# Surrogate-model predictions (not simulated directly)

compound; functional; remark; result
BaZrO3/Ba0.5Ca0.5Zr0.25Hf0.75O3 on BaTiO3(001); an ML model of a dielectric-dependent hybrid+SOC; this method failed a lab check; band offset CBM(Ba0.5Ca0.5Zr0.25Hf0.75O3) − CBM(BaZrO3) 0.58 eV
SrSnO3/K0.5Na0.5NbO3 on SrZrO3(001); an ML model of a dielectric-dependent hybrid+SOC; this method failed a lab check; band offset CBM(K0.5Na0.5NbO3) − CBM(SrSnO3) -0.51 eV
interface of Sr0.5Pb0.5HfO3 with KTa0.25Nb0.75O3, pseudomorphic on KTaO3(001); an ML model of a dielectric-dependent hybrid+SOC; this method failed a lab check; band offset CBM(KTa0.25Nb0.75O3) − CBM(Sr0.5Pb0.5HfO3) -1.68 eV
interface of β-Al1.25Ga0.75O3 with β-Ga2O3, pseudomorphic on β-Ga2O3(−201); an ML model of a dielectric-dependent hybrid+SOC; this method failed a lab check; band offset CBM(β-Ga2O3) − CBM(β-Al1.25Ga0.75O3) -1.04 eV
interface of Y0.5Bi0.5ScO3 with K0.5Na0.5TaO3, pseudomorphic on K0.5Na0.5Ta0.25Nb0.75O3(001); an ML model of a dielectric-dependent hybrid+SOC; this method failed a lab check; band offset CBM(K0.5Na0.5TaO3) − CBM(Y0.5Bi0.5ScO3) -1.30 eV
interface of La0.5Bi0.5InO3 with LaIn0.5Lu0.5O3, pseudomorphic on BaSn0.25Ti0.75O3(001); an ML model of a dielectric-dependent hybrid+SOC; this method failed a lab check; band offset CBM(LaIn0.5Lu0.5O3) − CBM(La0.5Bi0.5InO3) 1.54 eV
interface of NaTaO3 with BaZrO3, pseudomorphic on PbHfO3(001); an ML model of a dielectric-dependent hybrid+SOC; this method failed a lab check; band offset CBM(BaZrO3) − CBM(NaTaO3) 1.11 eV
interface of K0.5Na0.5TaO3 with Ba0.5Pb0.5Sn0.25Ti0.75O3, pseudomorphic on K0.5Na0.5TaO3(001); an ML model of a dielectric-dependent hybrid+SOC; this method failed a lab check; band offset CBM(Ba0.5Pb0.5Sn0.25Ti0.75O3) − CBM(K0.5Na0.5TaO3) -0.30 eV